Surrogate-model predictions for possibly hypothetical materials (not first-principles results).

Ba2GdCu2GaO7 (Ima2) | ML-r2SCAN and HSE06 | electronic dielectric constant: 4.40